Estimated by a model fitted to DFT

Cd(0001)/TiC(110) interface; ML-estimated r2SCAN+rVV10 (remark: this method has passed no lab check, and failed one on pairs that react); work of separation W_sep: 2.13 J/m2